Compound & Symmetry & Functional & Remark & Highest Γ-point phonon frequency [1/cm] \\
\hline
ZnNiP2S6 & No. 10 & ML-r²SCAN & without LO-TO splitting & 597 \\